Properties predicted by machine learning for known or invented materials (not first-principles results):

According to ML-r²SCAN+rVV10, Cd4 Cl1 P1 S2 [I$\bar{4}$, No. 82] has an effective mass of a hole (m*$_h$) of 1.14 mₑ. At the ML-r²SCAN+rVV10 level, Mn3 Po4 Tc1 [P2$_1$/c, No. 14] shows an incompressibility of 23.4 GPa. According to ML-r²SCAN+rVV10, non-crystalline Zr-Te-S (31 at.% Te and 31 at.% S, balance Zr) (remark: a learned potential made the glass) has an elastic modulus (E) of 47.1 GPa. According to ML-r2SCAN, a (10$\bar{1}$0) slab of Al5 Ru2 [P6$_3$/mmc, No. 194] has a work function φ of 4.30 eV. According to ML-r2SCAN, a-Fe-Nb-Co-B (19 at.% Nb, 13 at.% Co and 9 at.% B, balance Fe) (remark: a learned potential made the glass) has a mass density of 7.97 g/cm³. According to ML-r²SCAN+rVV10, As3 Ca3 La1 [R$\bar{3}$, No. 148] has an E$_f$ of -1.45 eV atom⁻¹. At the ML-r²SCAN+rVV10 level, non-crystalline Hf-Si-Zr-O (cation ratio Hf:Si:Zr = 57:29:14) (remark: a learned potential made the glass) shows a mass density of 6.75 g/cm³. At the ML-r2SCAN level, V3W2Mo3 [R3m] (remark: without LO-TO splitting) shows a highest Γ-point phonon frequency of 314 cm-1. According to ML-r2SCAN, the (201) surface of Sc2CuSi2 [P4/mbm] has a work function φ of 4.08 eV. At the ML-r²SCAN, quasi-harmonic to first order level, La(SeO4)Cl [C2/m] shows a mean linear thermal expansion coefficient at 300 K from r2SCAN of 11.1 ppm/K. According to ML-r2SCAN, a (010) slab of Cu3 F6 Na1 [Cmmm, No. 65] has a work function φ of 5.32 eV. According to ML-r²SCAN+rVV10, trigonal CaMg$_2$N$_2$(0001) deposited on trigonal MgCl$_2$(0001) (remark: this method failed a lab check) has an ideal work of separation of 0.21 J/m2. At the ML-HSE06 level, interstitial Sc in Sc3SbAs2O12 [P3121] (remark: further charges may be stable) shows a trap level E$_t$ − E$_v$ (-/0) of 4.24 eV. According to ML-r2SCAN, Cr6 Ge7 In2 [P2$_1$/c, No. 14] has an E$_f$ of 0.05 eV atom⁻¹. According to ML-HSE06, the (130) surface of NiCo2O6 [Cmce] (from the bulk band edges) has an ionisation energy of 8.03 eV. According to ML-r2SCAN, the (111) surface of RuCuGeSe [Pm-3m] has a ΔE_OOH* (r2SCAN) of 3.57 eV.